Formula; Space group; Case; Theory; Remark; Result
Li8PtO6; R-3; -; ML-DFT (r2SCAN); -; modulus of rigidity 66 GPa
amorphous InON (46.9 at.% In, 18.6 at.% O and 34.5 at.% N); -; -; ML-DFT (r2SCAN); a learned potential made the glass; εs 20
LiPb2NiO6; P1; neutral Li vacancy, Li-rich; ML-DFT (r2SCAN); -; formation enthalpy 4.6 eV
interface between Cu (001) and Sr-terminated SrHfO3 (101); -; -; ML-r2SCAN+rVV10 with HSE06 band edges; -; electron barrier height 2.4 eV
amorphous Nb78Hf22 oxide; -; -; ML-r2SCAN with HSE06's shift; "a learned potential made the glass; this method failed a lab check"; predicted optical band gap (Tauc) 4.2 eV
Y3SbO6; P-43m; O migration by the vacancy mechanism, charge: -2, path: the easiest; ML-r2SCAN on a learned potential's paths; -; activation barrier for hopping 0.7 eV
SrMgOTe; P6_3mc; -; ML-DFT (r2SCAN); without LO-TO splitting; highest-frequency Γ mode without LO–TO splitting 590 cm^-1
Al4GeO8; Pm; -; ML-r2SCAN and HSE06; -; ε(0) 7
SrCrPb4Cl13; Pmm2; -; ML-r2SCAN+rVV10; -; effective mass of a hole (m*h) 2.3 m_0
Nb2AuN; Cmcm; -; ML-DFT (r2SCAN); -; unscreened plasma frequency 3.5 eV
CdGa4P4S; R3m; -; ML-r2SCAN+rVV10; without LO-TO splitting; highest-frequency Γ mode without LO–TO splitting 404 cm^-1
R-3m Cs2O(10-14) on Fm-3m MgSe(100); -; -; ML-r2SCAN+rVV10 with HSE06 band edges; -; valence band offset ΔEv (positive if lower in MgSe) 0.1 eV
amorphous P-Ta-Fe (15 at.% Ta and 2 at.% Fe, balance P); -; -; ML-DFT (r2SCAN); a learned potential made the glass; E_form -0.2 eV/atom
amorphous magnesium phosphorus calcium oxide (Mg0.58P0.23Ca0.19O1.345); -; -; ML-r2SCAN+rVV10; a learned potential made the glass; E_form -3.0 eV/atom
amorphous ZrAlON (35.1 at.% Zr, 3.5 at.% Al, 33.8 at.% O and 27.7 at.% N); -; -; ML-r2SCAN with HSE06's shift; "a learned potential made the glass; this method failed a lab check"; predicted optical band gap (Tauc) 3.1 eV
Ta2Al4C5; R-3m; (0001) surface; ML-r2SCAN+rVV10; -; surface formation energy 1.3 J m⁻²